According to ML-r2SCAN+rVV10, amorphous Ge17B9C22H52 (at.%, 2.482 g/cm3) (remark: a learned potential made the glass) has an elastic modulus of 208 GPa. At the ML-RPBE level, the (101) surface of SrBaZn2O4 (space group P21/m) shows a RPBE adsorption energy of OH of 1.02 eV. At the ML-r²SCAN level, Si33 Ta1 V2 Zr30 (space group P4mm) shows an estimated band gap of 0.00 eV. At the ML-r²SCAN level, H9 La1 Ra3 (space group P2_13) shows a r2SCAN-calculated ε_inf of 4.31.